Machine-learning estimates, not calculations

## tetragonal MnGa(001) on a tetragonal Zr5Te4(110) substrate
ML-estimated r²SCAN+rVV10 results
work of separation: 1.74 J/m²

## P213 CoSi(100) on Pnma Cr3C2(001)
ML-estimated r²SCAN+rVV10 results
work of separation: 4.06 J/m²